Machine-learning estimates, not calculations

ML-r²SCAN+rVV10 predicts that hexagonal V$_2$AlC(0001) deposited on rhombohedral Zr$_3$O(0001) has a work of separation of 4.63 J/m².

ML-r²SCAN+rVV10 gives hexagonal NbSe$_2$(0001) deposited on SiO$_2$(100) (I$\bar{4}$2d) (remark: this method failed a lab check: work of separation) a work of separation of 0.4 J/m².

ML-r²SCAN+rVV10 gives fluorite-type NiSi$_2$(110) deposited on cubic TiIr$_3$(110) a work of separation of 4.85 J/m².

ML-r²SCAN+rVV10 predicts that Fd-3m Si(111) on F-43m InSb(100) has a work of separation of 1.83 J/m².

ML-r²SCAN+rVV10 predicts that hexagonal ZrB$_2$(10$\bar{1}$1) deposited on orthorhombic BaPd(010) has a work of separation of 1.61 J/m².

ML-r²SCAN+rVV10 gives monoclinic TiO(20$\bar{1}$) deposited on cubic NdSe(100) a work of separation of 1.59 J/m².

ML-r²SCAN+rVV10 predicts that a Pd(001)/HfSiO$_4$(100) (zircon type) stack (remark: this method failed a lab check: a work of adhesion's change between two substrates) has a work of separation of 1.08 J/m².

ML-r²SCAN+rVV10 gives a CuPd(110)/Cu$_2$O(111) (cuprite type) stack (remark: this method failed a lab check: a work of adhesion's change between two substrates) a work of separation of 2.17 J/m².

ML-r²SCAN+rVV10 gives Pm-3m ScPd3(111) on R-3m SrNiF6(11-20) (remark: this method failed a lab check: work of separation) a work of separation of 3 J/m².

ML-r²SCAN+rVV10 predicts that cubic ScPt$_3$(100) deposited on monoclinic MoO$_2$(010) has a work of separation of 2.34 J/m².

ML-r²SCAN+rVV10 gives orthorhombic BaCO$_3$(100) deposited on perovskite YCrO$_3$(110) a work of separation of 1.16 J/m².

ML-r²SCAN+rVV10 predicts that Cmcm Pd3Te2(010) on P-6m2 MoP(10-11) has a work of separation of 2.4 J/m².

ML-r²SCAN+rVV10 gives body-centered tetragonal In(110) deposited on orthorhombic Pd$_3$S(111) a work of separation of 2.84 J/m².

ML-r²SCAN+rVV10 gives a Zn(0001)/HfSi$_2$(101) (C49 type) stack (remark: this method has passed no lab check, and failed one on pairs that react) a work of separation of 1.78 J/m².

ML-r²SCAN+rVV10 predicts that orthorhombic Sb$_2$Se$_3$(100) deposited on β-ZrMo$_2$O$_8$(001) has a work of separation of 0.27 J/m².

ML-r²SCAN+rVV10 gives tetragonal Sn(110) deposited on chalcopyrite CuAlTe$_2$(110) (remark: this method failed a lab check: work of separation) a work of separation of 0.69 J/m².